Compound & Space group & Case & Method & Remark & Result \\
\hline
monolayer PtS2 on 1T-TaS2 & - & - & ML-r2SCAN+rVV10 & - & unrelaxed W_sep 0.28 J/m² \\
BaS3 & P-421m & Ir on S's site & ML-r2SCAN+rVV10 with HSE06 band edges & further charges may be stable & (1+/0) thermodynamic transition level above the valence band edge 0.59 eV \\
I4/mmm WSi2(001) on Pmn21 Cu2ZnSiS4(110) & - & - & ML-r2SCAN+rVV10 with HSE06 band edges & this method failed a lab check & n-type barrier height 1.51 eV \\
monoclinic La2Th3NbN6 (lanthanum thorium niobium nitride) & C2/m & (10-1) surface & ML-r2SCAN meta-GGA & - & vacuum work function 1.95 eV \\
rhombohedral La6VO12 (lanthanum vanadium oxide) & R-3 & (02-21) surface & ML-r2SCAN meta-GGA & - & vacuum work function 5.21 eV \\
platinum & - & dilute limit of W doping & ML-r2SCAN meta-GGA & - & impurity solution energy relative to its pure element -1.91 eV \\
Pb (110)/ML PbI2 contact & - & - & ML-r2SCAN+rVV10 with HSE06 band edges & this method failed a lab check & n-type barrier height -0.28 eV \\
non-crystalline SiTaOxNy (Si:Ta = 67:33, O:N = 67:33) & - & - & an ML model of a learned potential & - & density ρ 4.40 g/cm3 \\